ML-r2SCAN+rVV10 gives monolayer SnO on TiSe2 an unrelaxed separation energy per unit area of 0.24 J m⁻².
ML-r2SCAN+rVV10 gives the Ag (111)/MoSe2 monolayer contact an unrelaxed separation energy per unit area of 0.71 J m⁻².
ML-r2SCAN+rVV10 gives the Ni (111)/WSi2N4 monolayer contact an unrelaxed separation energy per unit area of 0.51 J m⁻².
ML-r2SCAN+rVV10 predicts that the Cd (0001)/Sb2Te3 monolayer contact has an unrelaxed separation energy per unit area of 0.49 J m⁻².
ML-r2SCAN+rVV10 gives the TiS2/WSe2 monolayer contact an unrelaxed separation energy per unit area of 0.31 J m⁻².
ML-r2SCAN+rVV10 gives the Pt (100)/MoSe2 monolayer contact an unrelaxed separation energy per unit area of 1.43 J m⁻².
ML-r2SCAN+rVV10 gives the AuAl2 (111)/WSe2 monolayer contact an unrelaxed separation energy per unit area of 0.49 J m⁻².
ML-r2SCAN+rVV10 predicts that the Mg (10-10)/MoSSe monolayer (S side down) contact has an unrelaxed separation energy per unit area of 0.71 J m⁻².
ML-r2SCAN+rVV10 predicts that the IrO2 (110)/α-In2Se3 monolayer (octahedral In down) contact has an unrelaxed separation energy per unit area of 0.96 J m⁻².
ML-r2SCAN+rVV10 gives the Mo (111)/MoSSe monolayer (Se side down) contact an unrelaxed separation energy per unit area of 1.58 J m⁻².
ML-r2SCAN+rVV10 predicts that the NbC (100)/PtTe2 monolayer contact has an unrelaxed separation energy per unit area of 0.88 J m⁻².
ML-r2SCAN+rVV10 predicts that monolayer arsenene on CoSi2(111) has an unrelaxed separation energy per unit area of 0.79 J m⁻².